crystal, symmetry, case, method, remark, result
LaSeF(10-10) on top of Ge(110), -, -, ML-r2SCAN+rVV10 with HSE06 band edges, -, valence offset (film less substrate) -1.79 eV
FrKMgHgF6, "Fm-3m, #225", -, ML-HSE, -, electronic permittivity 2.34
Pd8Cu2S(121) slab, "Immm, #71", -, ML-r2SCAN+rVV10, -, surface energy 1.64 J/m2
amorphous zirconium phosphorus strontium oxide (Zr0.81P0.12Sr0.07O1.99), -, -, ML-r2SCAN with HSE06's shift, a learned potential made the glass; this method failed a lab check, estimated Tauc gap 5.20 eV
PbZrxTi1−xO3 (x = 0.25)/Sr0.5Ca0.5Zr0.5Hf0.5O3 grown on KNbO3(001), -, -, an ML model of a dielectric-dependent hybrid + SOC, this method failed a lab check, hole barrier from the first layer into the second 1.46 eV
a-GaGeSe (atomic ratio Ga:Ge:Se = 12:26:62), -, -, ML-r2SCAN+rVV10, a learned potential made the glass, density 4.46 g/cm³
manganese metavanadate, "P-31m, #162", -, ML-PBEsol+U, -, electronic permittivity 10.9
K2TcSbI5F6, "I4mm, #107", -, ML-r2SCAN+rVV10, -, estimated band gap 1.15 eV
Zr2TaMn3GaSi6O24, "C2/m, #12", -, ML-r2SCAN+U, without LO-TO splitting, top optical phonon 1138 cm-1
MgC20N2F28, "P-1, #2", Ag dopant on a C site, "an ML model of the study of a defect (r2SCAN+rVV10, against HSE06's band edges)", further charges may be stable, "defect's formation energy in mid-gap, under the growth that favours it 3.01 eV"
ZrNiRhCu, "Pmmm, #47", -, ML-r²SCAN, -, estimated band gap 0.00 eV
BaGa2(P2O7)2, "P-1, #2", at 300 K, ML-r²SCAN, -, isotopically pure lattice thermal conductivity 3.6 W/(m K)
Rb2ZnGeS4, P1, "Ge on Zn's site, in the growth that favours it most", ML-r2SCAN with HSE06 band edges, further charges may be stable, formation energy with Fermi level in mid gap 0.74 eV
Mo3Se, P4/nmm, (001) surface, ML-r2SCAN+rVV10, -, work function 4.23 eV
a-Al26.2In9.1Ga2.8Si1.6O60.3, -, -, ML-r2SCAN+rVV10, a learned potential made the glass, formation energy -2.76 eV/atom
SrBeH2F2(001) slab, "Cm, #8", from the bulk band edges, ML-HSE, -, ionization energy 6.69 eV
AcCuSe2(11-1) slab, "P21/c, #14", -, ML-r²SCAN, -, ionization energy 4.63 eV
RbTa3S6(10-12) slab, "P63/mcm, #193", -, ML-r²SCAN, -, surface energy 0.49 J/m2
Re3Nb, "P4/nmm, #129", -, ML-r²SCAN, -, shear modulus 154 GPa
C16H13ClOS, "Cc, #9", -, ML-r2SCAN+rVV10, -, mean lattice thermal conductivity with one isotope of each element at 300 K by the Boltzmann equation in r2SCAN 1.27 W/(m K)
CdSc2(SeO3)4, "P-1, #2", -, ML-r²SCAN, -, static permittivity 11.1
Pd5GeSi(001) slab, "P4/mmm, #123", -, ML-r²SCAN, -, surface energy 1.57 J/m2
ZnS(001)/RhPb interface, -, -, ML-r2SCAN with HSE06 band edges, this method failed a lab check, electron barrier 1.70 eV
BaGeO3, C2/c, Bi on Ge's site, ML-HSE, further charges may be stable, transition level above valence band (+1/0) 2.69 eV